Estimates, from a fitted model

# ML-estimated longitudinal sound velocity [km/s]; ML-estimated thermal conductivity [W m⁻¹ K⁻¹]; ML-estimated modulus of compression [GPa]; ML-estimated Debye characteristic temperature [kelvin]; ML-estimated Young's modulus [GPa]
Fe2.51Al0.2496In0.0104O4 | 7.7 7.6 202 576 196
Ba0.42Ni4Sb8.92Sn3.08 | 4.21 15.0 78 257 109
Ba0.92Sb5.96Ir4Si6.04 | 4.91 6.1 128 321 169
Fe3Sb2Cl4O4 (space group Cmce) | 3.81 1.85 32.3 234 44.3
HoCo0.05Ni0.95Sb (space group F-43m) | 4.57 2.95 102 322 145
LiH12SAs4 (space group P-1) | 3.15 1.92 11.3 227 16.4
Cu2Ga0.09Ge0.91Se3 | 3.57 1.57 47.6 240 55
Cr2SnC | 5.3 15.6 148 374 164
Ag3Bi3W2Se8S2 | 2.76 0.414 40.4 158 42.5
Zr23C6 | 5.5 13.2 116 337 153
Ti2AlC0.7N0.3 | 8.7 29.7 150 703 280
InAgSb4Se8 | 2.99 0.53 35.1 175 39.3
Ag2CuPdO4 (space group P2/m) | 4.00 2.70 99 239 62
LaGeS3 | 4.28 1.09 52 265 63
Gd3Hg2Br13 | 2.40 0.493 20.8 121 22.2
K7Ag36Te22 | 2.71 0.208 36.6 138 29.8
SnC1.017B0.0141Al0.0009 (space group P63mc) | 6.1 67 130 442 202
ZnAgAs | 3.98 1.57 75 230 77
RbCuBr3 | 2.47 0.66 15.2 136 18.9
Rb3La2F9 | 3.77 1.55 39.3 255 47.9
AgSrTe2 | 3.20 5.2 38.7 179 48.9
GeBiTe3 | 2.66 0.71 34.9 163 38.7
IF | 2.22 1.21 11.7 138 18.9
Ba0.92Ni4Sb8.2Sn3.8 | 4.21 14.3 79 264 109
LuTi2C (space group P63/mmc) | 5.4 19.8 115 381 163
Sm0.94Lu0.06 | 2.90 7.1 37.6 165 50.0
Sr0.1Fe0.9 (space group Im-3m) | 5.1 13.6 105 353 146
Pr2Ge2Zn | 4.47 8.4 77 309 120
HfIrAs | 4.54 5.1 200 282 208
La0.07Ce0.93O1.975 | 6.3 8.8 200 449 213
N3Si | 9.6 33.9 85 741 162
Cu0.3Ag0.7InTe2 | 3.28 1.34 37.2 169 42.5